Rough figures, taken from calculations and perturbed at random.

At the approximate r2SCAN+rVV10 with HSE06 band edges level, the CBO (BAs relative to HoAuSn) for F-43m BAs(110) on F-43m HoAuSn(110) (remark: 4f levels left out) is about 1.03 eV.
In the approximate PBE0 description of Hf on Ga's site next to N on O's site in β-Ga2O3 (C2/m), the association energy for (Hf_{Ga}–N_{O})[3+] formed from Hf_{Ga}[1+] + N_{O}[2+] (positive if bound) is -0.99 eV.
For AlGaN2(10-10) with a BaSi overlayer (remark: this method failed its lab check), the Φ_Bp at the approximate r2SCAN with HSE06 band edges level of theory is 2.77 eV.
If you need the free energy of solute segregation to grain boundaries for Pt in Pd at 500 K, approximate r2SCAN gives -0.2 eV.
